Sr2SnSe4 [Pnma], (140) surface; ML-r2SCAN+rVV10; ionisation energy: 5.16 eV
RbBaNbS4 [P21/m], (012) surface; ML-DFT-r2SCAN; ionisation energy: 5.39 eV
Al2SiSn [I-42d], (110) surface; ML-DFT-r2SCAN; ionisation energy: 4.77 eV
(331)-oriented MgLiP surface [F-43m, No. 216]; ML-r2SCAN+rVV10; ionisation energy: 4.38 eV